Machine-learning estimates, not calculations

We ran estimated r²SCAN+rVV10 on the hexagonal Pr(0001)/orthorhombic Cr3C2(001) interface and found that its work of separation is 3.29 J/m². We ran estimated r²SCAN+rVV10 on the monoclinic Sr2Ru3O10(10-1)/monoclinic Cu6Sn5(001) interface and found that its work of separation is 1.81 J/m². We ran estimated r²SCAN+rVV10 on the tetragonal WSi2(001)/orthorhombic SiSe2(110) interface (remark: this method failed a lab check: work of separation) and found that its work of separation is 0.41 J/m². We ran estimated r²SCAN+rVV10 on the tetragonal ZrS(001)/K2NiF4-type Ba2ZrS4(001) interface (remark: this method failed a lab check: work of separation) and found that its work of separation is 0.63 J/m².